Surrogate-model predictions

ML-predicted HSE06 predicts that Zn on Ga's site next to interstitial Ni in β-Ga2O3 has a binding energy (positive if they attract) (Zn_Ga(-1) + Ni_i(0) → Zn_Ga–Ni_i(-1)) of 0.39 eV.
surrogate HSE06 predicts that a complex of fluorine replacing a nitrogen atom and a boron interstitial in h-BN [P63/mmc] has a binding energy (positive if they attract) (F_N(0) + B_i(0) → F_N–B_i(0)) of 4.33 eV.
ML-predicted HSE06 gives Al substituting for W paired with Ta in place of one W atom in 2H-WSe2 [P63/mmc] a binding energy (Fermi level at the conduction band's bottom) of -1.38 eV.
surrogate HSE06 gives Au on C's site next to interstitial C in diamond a pair binding energy (Au_C(0) + C_i(+1) → Au_C–C_i(+1)) of 5.39 eV.
ML-HSE06 gives F on O's site next to interstitial Li in monoclinic ZrO2 (remark: shallow levels aren't counted) a thermodynamic +2/+1 level above the valence band of 4.8 eV.
surrogate HSE06 predicts that a nearest-neighbor pair of Mg replacing an In atom and substitutional C on the As sublattice in CuAu-type InGaAs2 (an ordered alloy) (remark: shallow levels aren't counted) has a transition level above valence band (-1/-2) of 0.15 eV.
ML-HSE06 predicts that the F_O-Li_La pair in rhombohedral LaAlO3 has a neutral binding energy of 5.23 eV.
ML-HSE06 predicts that a Lu_Si substitution beside silver at a silicon site in β-Si3N4 (remark: shallow levels aren't counted) has a -2/-3 level, VBM-referenced of 2.75 eV.
surrogate HSE06 predicts that the 1NN complex of the V_Hf defect with the N interstitial in monoclinic HfO2 (remark: shallow levels aren't counted) has a transition level for +1/-1 relative to the VBM of 1.95 eV.
ML-HSE06 gives the Y-on-Ca substitution directly beside a single Mn atom replacing Ca in fluorite CaF2 an energy released by the reaction Mn_Ca(-1) + Y_Ca(+1) → Mn_Ca–Y_Ca(0) of 0.71 eV.
estimated HSE06 gives Ag replacing an Y atom paired with a missing O atom in cubic Y2O3 a binding energy (positive if they attract) (Ag_Y(-2) + v_O(-1) → Ag_Y–v_O(-3)) of 0.76 eV.
estimated r2SCAN predicts that Zr_int [+2] in BAs [F-43m] (zinc-blende) has an activation energy for migration of 2.55 eV.
ML-HSE06 gives a nearest-neighbor pair of a Si atom occupying a S site and Mg substituting for Mo in molybdenite (MoS2) [P63/mmc] (remark: shallow levels aren't counted) an energy of the -1/-2 transition below the conduction band bottom of 0.32 eV.
ML-predicted HSE06 gives a N_Ge substitution paired with interstitial Li in alpha-Ge a fixed-charge binding energy (q = 0) of 0.98 eV.
ML-estimated HSE06 gives Zn at a site normally held by Ga paired with a single Hf atom replacing Zn at nearest-neighbour distance in crystalline InGaZnO4, with Ga and Zn ordered in rows a binding energy of the +1 complex of 0.79 eV.
ML-estimated HSE06 predicts that C on O's site next to Cd on Si's site in alpha-quartz SiO2 [P3221] (remark: shallow levels aren't counted) has a thermodynamic -2/-3 level above the valence band of 6.58 eV.
surrogate HSE06 predicts that the O_As-W_Ga pair in zinc-blende GaAs has a binding energy of the complex formed via O_As(+1) + W_Ga(+1) → O_As–W_Ga(+2) of 0.81 eV.
ML-HSE06 predicts that lithium on the aluminum site next to a Sn_Al substitution in wurtzite AlN has a binding energy, neutral complex from neutral partners of 4.34 eV.
ML-estimated HSE06 gives C on the Ce sublattice with P on the O sublattice as its nearest neighbour in ceria (CeO2) [Fm-3m] a binding energy of the pair in charge state +3 of 3.76 eV.
ML-estimated HSE06 predicts that the Na interstitial in the first coordination shell of one Si atom in an interstitial position in diamond cubic Si (remark: shallow levels aren't counted) has a ε(0/-1) − E_V of 0.93 eV.
ML-HSE06 predicts that Zn substituting for Zr paired with a vacant Zr site in zircon, ZrSiO4 has an association energy for Zn_Zr(-2) + v_Zr(0) → Zn_Zr–v_Zr(-2) of 0.53 eV.
ML-predicted HSE06 predicts that B on Si's site next to F on C's site in 4H-SiC [P63mc] has a binding energy for all-neutral constituents of 4.21 eV.
ML-predicted HSE06 predicts that an Ag_Ga substitution next to B at a Ga site in wurtzite GaN [P63mc] has a binding energy (positive if they attract) (Ag_Ga(-2) + B_Ga(0) → Ag_Ga–B_Ga(-2)) of 0.35 eV.
ML-estimated r2SCAN predicts that interstitial Sn atoms in the +2 charge state in ZnSe [F-43m] (zinc-blende) has a migration barrier of 0.96 eV.
ML-HSE06 predicts that N on Ge's site next to interstitial H in zinc-blende SiGe (an ordered alloy) has a charge-neutral pair binding energy of 2.28 eV.
ML-estimated HSE06 predicts that a nearest-neighbor pair of a N_O substitution and Ga on the La site in hexagonal La2O3 has a pair binding energy (Ga_La(0) + N_O(+3) → Ga_La–N_O(+3)) of 1.39 eV.
ML-predicted r2SCAN gives the interstitial Si atom, q = -2 in zinc-blende AlAs a migration enthalpy of 0.96 eV.
ML-estimated HSE06 gives substitutional Mg on the Zr site paired with a vacancy left by a missing O atom at nearest-neighbour distance in Hf0.5Zr0.5O2 in hafnia's polar orthorhombic form, with Hf and Zr in alternate (001) planes a binding energy (positive if they attract) (between neutral defects) of 6.87 eV.
surrogate HSE predicts that a pair made of an interstitial vanadium atom and an interstitial F atom in wurtzite BeO [P6$_3$mc, #186] (remark: shallow levels aren't counted) has a (5-/2-) CTL above the VBM of 9.37 eV.
ML-r2SCAN gives the Sb interstitial [+3] in bixbyite Sc2O3 a long-range migration barrier of 1.85 eV.
ML-HSE06 gives a complex of a Cl interstitial and a Co interstitial in tetragonal SrTiO3 [I4/mcm] (remark: shallow levels aren't counted) a ε(+2/+1) referenced to the valence band edge of 2.17 eV.
ML-estimated HSE06 gives a Mo atom occupying a Sn site paired with Ta in place of one Sn atom in rutile SnO2 (remark: shallow levels aren't counted) a thermodynamic +2/+1 level above the valence band of 2.23 eV.